Crystal & Method & Remark & Result \\
\hline
non-crystalline As–Te–Se (2 at.% As, 27 at.% Te and 71 at.% Se) & ML-r²SCAN+rVV10 & a learned potential made the glass & Young's modulus E 14 GPa \\
stack of two PbBi2Te4 monolayers & ML-r²SCAN+rVV10 & this method failed a lab check & separation energy per unit area 0.31 J/m² \\